Estimated by a model fitted to DFT

Q: What does ML-predicted HSE06 give for the Br_O-Zr_In complex in bixbyite In2O3?
A: The binding energy of the +2 complex is -0.52 eV.

Q: What does ML-estimated HSE06 give for rhenium at a zirconium site next to a vacancy on the zirconium site in HfZrO4 (Pc) (an ordered alloy) (remark: shallow levels aren't counted)?
A: The transition level below conduction band (-4/-5) is 0.46 eV.

Q: What does ML-HSE06 give for the Te_O-Zr_Si complex in alpha-quartz SiO2 (P3221)?
A: The complex binding energy for total charge +1 is 1.17 eV.

Q: What does ML-estimated HSE06 give for an extra Ni atom between lattice sites with the Mg-on-Si substitution as its nearest neighbour in 4H-SiC?
A: The binding energy of the +1 complex is 1.54 eV.

Task: estimate the ML-estimated HSE06 result for N occupying one O site as a nearest neighbour of a vacancy left by a missing O atom in m-HfO2 (remark: shallow levels aren't counted).
Answer: ε(0/-1) measured down from the conduction band edge 1.31 eV

Q: What does surrogate HSE06 give for a complex of a vanadium interstitial defect and an Y-on-Ga substitution in GaN (gallium(III) nitride)?
A: The pairing energy for (Y_Ga–vanadium_i)^1+ formed from Y_Ga^0 + vanadium_i^1+ (energy cost of separating the pair) is 0.33 eV.

Q: What does estimated HSE06 give for one Sb atom in place of a host Si atom directly beside the Li_i defect in diamond cubic Si (remark: shallow levels aren't counted)?
A: The +2/0 thermodynamic level below the CBM is 0.15 eV.